Estimated by a model fitted to DFT

surrogate HSE06 gives the P_{Hf}-N_{i} complex in monoclinic HfO2 (P21/c) a binding energy (positive if they attract) (P_Hf(+1) + N_i(+2) → P_Hf–N_i(+3)) of 1.04 eV.

ML-HSE06 predicts that Cd on In's site next to Te on O's site in bixbyite In2O3 (Ia-3) (remark: shallow levels aren't counted) has a transition level above valence band (+3/+1) of 1.28 eV.

ML-estimated HSE06 predicts that Al on Ge's site next to Se on Ge's site in zinc-blende SiGe (F-43m) (an ordered alloy) (remark: shallow levels aren't counted) has a transition level above valence band (+1/0) of 0.93 eV.

surrogate HSE06 predicts that the F_{C}-Pt_{C} complex in 4H-CSi has a binding energy (positive if they attract) (F_C(0) + Pt_C(-1) → F_C–Pt_C(-1)) of 2.36 eV.